A fitted model's guesses for materials that may not exist

Within ML-r2SCAN, orthorhombic La₃O₆Tl (Cmc2₁, No. 36) is found to have an ε_ionic of 14.2. Within ML-r2SCAN+rVV10, monoclinic O₅Si₂Zn (P2₁, No. 4) is found to have an atomization energy per atom of 5.82 eV atom⁻¹. Within ML-r2SCAN, Pr3Ca4Sn4 (Immm) is found to have a DOS(EF) of 0.382 per eV per atom. Within ML-r2SCAN, trigonal Lu₄Nb₂₄Ta₅W₁₅ (P31m, No. 157) is found to have a DOS(EF) of 0.97 per eV per atom. YbNi6Ge6 (P6/mmm) was studied in ML-r2SCAN, where its spectral reflectance R(λ) at 633 nm equals 53.2 %. Within ML-r2SCAN, tetragonal O₇Pr₂Sc₂Sr (P4/mmm, No. 123) (at T = 300 K) is found to have a κph ∥ c of 2.50 W m-1 K-1. Within ML-r2SCAN, monoclinic CsNaO₇P₂Pd (P2₁/c, No. 14) is found to have a transverse speed of sound of 2.07 km/s. monoclinic GaV₄ (C2/m, No. 12) was studied in ML-r2SCAN, where its imaginary part of the interband dielectric function at 1.5 eV equals 32.2. cubic SiW (P2₁3, No. 198) was studied in ML-r2SCAN, where its universal anisotropy equals 0.117. Ni3CoTe8 (P-3m1) was studied in ML-r2SCAN, where its DOS(EF) equals 0.402 per eV per atom. Within ML-r2SCAN+rVV10 and r2SCAN, Si2B7P7 (R3m) is found to have a hole-polaron binding energy Eb of 1.27 meV. Within ML-r2SCAN with HSE06 band edges, antimony on the selenium site in triclinic Mo₂RuSe₄ (P-1, No. 2) (in the growth environment that most promotes this defect) (remark: further charges may be stable) is found to have a formation energy in the 0 charge state with the Fermi level at the valence band maximum of 1.16 eV.